Calculated results with some random noise added

At the approximate HSE06 level, a complex of Hf at an Al site and substitutional Zr on the Al sublattice in alpha-Al2O3 [R-3c] (remark: some electrons of Hf_Al–Zr_Al(-3) may be the host's own) shows a location of ε(-2/-3) above the valence band edge of 8.22 eV.
At the approximate HSE06 level, a Mg_Al substitution next to a V_O vacancy in rhombohedral LaAlO3 shows a 0/-1 thermodynamic level (from VBM) of 4.21 eV.
At the approximate HSE06 level, a defect pair of a substitutional Mg impurity at the Si site and a substitutional vanadium impurity at the Si site in 4H-silicon carbide [P63mc, #186] (remark: at or just beyond a band edge in HSE06) shows a (-3/-2) defect level above the top of the valence band of 3.12 eV.
At the approximate HSE06 level, sulfur at a nitrogen site paired with sulfur in place of one nitrogen atom in wurtzite AlN shows a thermodynamic charge transition level (+1/0) from the valence band of 5.22 eV.
At the approximate HSE06 level, the first-neighbour pair formed by one Cu atom in an interstitial position and a single Mg atom replacing Si in α-quartz SiO2 (remark: Mg_Si–Cu_i(+1) can rearrange into a lower defect; Mg_Si–Cu_i(0) can rearrange into a lower defect; Mg_Si–Cu_i can rearrange into a lower defect) shows a ε(+1/0) referenced to the valence band edge of 1.62 eV.
According to approximate HSE06, Li on Ga's site next to interstitial H in β-Ga2O3 [C2/m] has a location of ε(0/-1) above the valence band edge of 1.46 eV.
At the approximate HSE06 level, the N_O substitutional defect immediately neighbouring substitutional N on the O site in monoclinic HfO2 (remark: N_O–N_O(+6) may not be converged) shows a ε(+6/+4) referenced to the valence band edge of 0.4 eV.
According to approximate HSE06, Zr on the In site next to an In vacancy in bixbyite In2O3 (remark: Zr_In–v_In(+2) can rearrange into a lower defect; the host may rearrange around Zr_In–v_In(+2); the host may rearrange around Zr_In–v_In(+1)) has a transition level above valence band (+2/+1) of 0.08 eV.
According to approximate HSE06, La substituting for Hf in Hf0.5Zr0.5O2 in hafnia's polar orthorhombic form, with Hf and Zr in alternate (001) planes (remark: the host may rearrange around La_Hf(+1); the host may rearrange around La_Hf(+2)) has a +2/+1 ionization level above the VBM of 0.4 eV.
According to approximate HSE06, the first-neighbour pair formed by the O interstitial and an empty Si lattice site in β-Si3N4 [P63/m] (remark: the host may rearrange around v_Si–O_i(-5); v_Si–O_i(-5) may not be converged; the host may rearrange around v_Si–O_i(-6); v_Si–O_i(-6) may not be converged; v_Si–O_i can rearrange into a lower defect) has a -5/-6 charge-state transition energy above the VBM of 4.66 eV.
At the approximate HSE06 level, S on C's site next to Si on C's site in diamond shows a +1/0 level relative to the VBM of 3.58 eV.
At the approximate HSE06 level, Hf on Ge's site in alpha-quartz GeO2 [P3121] shows a ε(+1/0) referenced to the valence band edge of -0.28 eV.
At the approximate HSE06 level, an interstitial H atom adjacent to a single Ge vacancy in zinc-blende SiGe (an ordered alloy) (remark: v_Ge–H_i(-1) can rearrange into a lower defect; v_Ge–H_i(-2) can rearrange into a lower defect) shows a transition level for -1/-2 relative to the VBM of 1.22 eV.
At the approximate HSE06 level, a V_N vacancy in cubic BN (remark: v_N can rearrange into a lower defect) shows a location of ε(+2/+1) above the valence band edge of 0.44 eV.